Learned estimates of DFT results for materials that may not exist (not simulated directly).

non-crystalline aluminum niobium hafnium silicon oxide (Al0.52Nb0.23Hf0.19Si0.06O1.855) by ML-r²SCAN (remark: a learned potential made the glass) → total dielectric constant (electronic + ionic) 13